# Neural-network predictions for materials that may not exist (not calculations)

When single-layer WSi2N4 contacted by Td-WTe2 is calculated with ML-r²SCAN+rVV10, the unrelaxed work of adhesion is 0.27 J/m2.
When monolayer PtTe2 on Hf(0001) is calculated with ML-r²SCAN+rVV10, the unrelaxed work of adhesion is 2.05 J/m2.